Machine-learning estimates, not calculations

## baddeleyite-type hafnium oxide, vacancy-nitrogen pair (VO–NO)
estimated DFT-HSE06 results
remark: shallow levels aren't counted
(+/0) level relative to the valence band maximum: 4.04 eV